Predictions of a model fitted to DFT

1. Hg3Ni6Ga2S12 (No. 9): ML-r2SCAN optical dielectric constant calculated with r2SCAN 10.2
2. Na2Mg(PO4)F (Pbcn): ML-r2SCAN high-frequency dielectric constant 2.28
3. AlGa2ScO6 (No. 9): ML-r2SCAN high-frequency dielectric constant 3.74
4. U2SrO7 (No. 141): ML-r2SCAN high-frequency dielectric constant 4.35
5. BeLi2GeO4 (No. 14): ML-HSE06 high-frequency dielectric constant 2.79
6. KFeF3 (Pmm2): ML-r²SCAN+U and HSE06 high-frequency dielectric constant 2.19
7. CdMgSe2 (No. 63): ML-HSE06 high-frequency dielectric constant 5.03
8. WNa5SbSe2S6 (No. 82): ML-r2SCAN optical dielectric constant calculated with r2SCAN 4.30
9. WTiCa2O6 (No. 2): ML-HSE06 high-frequency dielectric constant 6.52
10. Mn3FeTe4O16 (No. 6): ML-HSE06 high-frequency dielectric constant 4.48
11. YBa2Sb3Te8 (No. 11): ML-r2SCAN high-frequency dielectric constant 13.8
12. BeGaSiP3 (Cm): ML-r²SCAN and r²SCAN+rVV10 high-frequency dielectric constant 9.0
13. HfY2Te5 (No. 62): ML-r2SCAN optical dielectric constant calculated with r2SCAN 12.3
14. Sn2ZnCaF8 (No. 129): ML-HSE06 high-frequency dielectric constant 2.90
15. AlGaGeSiSe2 (No. 166): ML-r2SCAN high-frequency dielectric constant 8.2
16. MgNaBr3 (No. 9): ML-r2SCAN optical dielectric constant calculated with r2SCAN 2.91
17. Ca2InAsN4 (Pmn21): ML-r2SCAN optical dielectric constant calculated with r2SCAN 5.30
18. ZnAlLiK6P2O11 (No. 6): ML-HSE06, on the structure from r²SCAN+U+rVV10 high-frequency dielectric constant 2.42
19. MnBaGe2S6 (No. 15): ML-HSE06 high-frequency dielectric constant 5.50
20. KGe2Br5 (No. 140): ML-r²SCAN and r²SCAN+rVV10 high-frequency dielectric constant 4.68
21. Ac(OH)S (P3m1): ML-r2SCAN optical dielectric constant calculated with r2SCAN 4.33
22. Cr2HoO5 (No. 14): ML-r²SCAN+U and HSE06 high-frequency dielectric constant 5.80
23. BaSr5Zr6B12O36 (No. 5): ML-r2SCAN optical dielectric constant calculated with r2SCAN 3.19
24. Ho3Li3Na2As2S10 (No. 24): ML-r2SCAN optical dielectric constant calculated with r2SCAN 5.98